Task: estimate the ML-r2SCAN+rVV10 result for melt-quenched amorphous silicon-carbon (63 at.% Si and 37 at.% C, 2.255 g/cc) (remark: a learned potential made the glass).
Answer: Young's modulus of elasticity 139 GPa

Q: What does ML-r2SCAN+rVV10 give for melt-quenched amorphous Ta0.67W0.2B0.13O2.47 (remark: a learned potential made the glass)?
A: The Young's modulus of elasticity is 69 GPa.

Task: estimate the ML-r2SCAN+rVV10 result for melt-quenched amorphous Se0.76B0.24 (remark: a learned potential made the glass).
Answer: Young's modulus of elasticity 15.1 GPa

Q: What does ML-r2SCAN+rVV10 give for melt-quenched amorphous tellurium-selenium (80 at.% Te and 20 at.% Se) (remark: a learned potential made the glass)?
A: The Young's modulus of elasticity is 18.1 GPa.

Task: estimate the ML-r2SCAN+rVV10 result for melt-quenched amorphous La0.42Hf0.34Y0.18Si0.06O1.7 (remark: a learned potential made the glass).
Answer: Young's modulus of elasticity 101 GPa

Task: estimate the ML-r2SCAN+rVV10 result for melt-quenched amorphous Hf0.92Al0.06Zr0.02Ox (remark: a learned potential made the glass).
Answer: Young's modulus of elasticity 153 GPa

Task: estimate the ML-r2SCAN+rVV10 result for melt-quenched amorphous zirconium bismuth aluminum oxynitride (Zr0.73Bi0.19Al0.08O0.894N0.647) (remark: a learned potential made the glass).
Answer: Young's modulus of elasticity 125 GPa

Task: estimate the ML-r2SCAN+rVV10 result for melt-quenched amorphous Hf0.79Si0.1Ca0.07Zr0.04Ox (remark: a learned potential made the glass).
Answer: Young's modulus of elasticity 134 GPa

Task: estimate the ML-r2SCAN+rVV10 result for melt-quenched amorphous tantalum lanthanum aluminum niobium oxynitride (Ta0.55La0.18Al0.17Nb0.1O1.213N0.625) (remark: a learned potential made the glass).
Answer: Young's modulus of elasticity 119 GPa

Q: What does ML-r2SCAN+rVV10 give for melt-quenched amorphous Te0.44Se0.29Ge0.27 (remark: a learned potential made the glass)?
A: The Young's modulus of elasticity is 18.2 GPa.

Q: What does ML-r2SCAN+rVV10 give for melt-quenched amorphous In0.72Ge0.13Zn0.1P0.05O1.57 (remark: a learned potential made the glass)?
A: The Young's modulus of elasticity is 99 GPa.

Task: estimate the ML-r2SCAN+rVV10 result for melt-quenched amorphous SiBH (atomic ratio Si:B:H = 39:40:21, 2.069 g/cc) (remark: a learned potential made the glass).
Answer: Young's modulus of elasticity 110 GPa

Task: estimate the ML-r2SCAN+rVV10 result for amorphous C40H39Si21 at 2.309 g/cm³ (remark: a learned potential made the glass).
Answer: Young's modulus of elasticity 177 GPa

Task: estimate the ML-r2SCAN+rVV10 result for amorphous Li43Zn31Zr16Co10 oxide (remark: a learned potential made the glass).
Answer: Young's modulus of elasticity 89 GPa

Task: estimate the ML-r2SCAN+rVV10 result for melt-quenched amorphous Hf0.45H0.26C0.16N0.13 (2.041 g/cc) (remark: a learned potential made the glass).
Answer: Young's modulus of elasticity 155 GPa

Q: What does ML-r2SCAN+rVV10 give for melt-quenched amorphous H0.38Al0.32Si0.19C0.11 (1.997 g/cc) (remark: a learned potential made the glass)?
A: The Young's modulus of elasticity is 82 GPa.